Properties predicted by machine learning for possibly hypothetical materials (not simulated directly)

ML-r²SCAN predicts that Ca3Zn in Pnma has a heat of formation of -0.11 eV/atom. ML-r²SCAN predicts that a dilute Al impurity in Ag has a heat of solution with respect to the pure elemental solute of -0.16 eV. ML-r2SCAN+rVV10 gives a hexagonal WB2 (0001)/hexagonal Sr (0001) junction (remark: this method failed a lab check) a separation work of 2.68 J/m^2. ML-HSE predicts that Li2Cu(NO3)4(100) in P2_1/c (from the bulk band edges) has an E_vac − E_VBM of 8.85 eV.